These calculated values have been blurred a little, so none is exact.

Estimated metastable transition level ε(-2/-1) measured down from the CBM for a pair made of a hafnium substitutional on gallium and a gallium vacancy in monoclinic gallium oxide (remark: Hf_Ga–v_Ga can rearrange into a lower defect) (approximate HSE06): about 2.17 eV.
Based on approximate HSE06+SOC, the ΔE_c (In0.375Ga0.625P relative to In0.125Al0.875As) for In0.125Al0.875As/In0.375Ga0.625P on GaAs(001) is estimated at -0.03 eV.
The approximate r2SCAN E_form(vacancy) for Au migration by the vacancy mechanism in Rh (Fm-3m, fcc, on Rh's site, paired with a vacancy of Rh) is about 1.8 eV.
Within the approximate r2SCAN+rVV10 with HSE06 band edges approximation, the Schottky barrier to the valence band for sodalite-type Ca4Al6O13(100) contacted by fcc Rh(100) (remark: this method failed a lab check: a barrier's change between two metals on one substrate) takes the value about 2.5 eV.
The predicted ΔE_c (Si0.9375Sn0.0625 relative to Si0.75Ge0.25) for the junction between Ge0.25Si0.75 and Sn0.0625Si0.9375, coherently strained to (001)-oriented Si, using approximate HSE06+SOC, is about -0.1 eV.
Note that the approximate HSE06 E_b (neutral defects, positive means attraction) for a pair made of platinum on a lattice site and tellurium on a lattice site in Si (silicon) is about 1.42 eV.
The ΔE_v (In0.625Al0.1875Ga0.1875As relative to GaAs0.3125Sb0.6875) obtained with approximate HSE06+SOC for the junction between In0.625Al0.1875Ga0.1875As and GaSb0.6875As0.3125, coherently strained to (001)-oriented InP is -0.74 eV.
As for orthorhombic InPO4(010)/cubic CaO(100), the ΔE_c (InPO4 relative to CaO) with approximate r2SCAN+rVV10 with HSE06 band edges comes out at -3.5 eV.
For a pair made of a beryllium substitutional on gallium and a carbon substitutional on arsenic in CuAu-type As2GaIn (ordered alloy structure), approximate r2SCAN gives the lowest obtained energy ΔE_min at 4.84 Å defect spacing and charge -2, measured from the closest-pair configuration as -0.2 eV.
